Surrogate-model predictions

| compound | functional | W_sep [J m⁻²] |
|---|---|---|
| Pm-3m LaPd3(100) on Pnnm PtGe2(010) | ML-estimated r2SCAN+rVV10 | 3.05 |
| PbS(100) on a NiF2(100) substrate | ML-estimated r2SCAN+rVV10 | 0.36 |